Learned estimates of DFT results for known or invented materials:

Ti3Ba on amorphous ZrO2 by ML-DFT (r2SCAN) (remark: a learned potential made the glass; this method failed a lab check) => effective work function 3.5 eV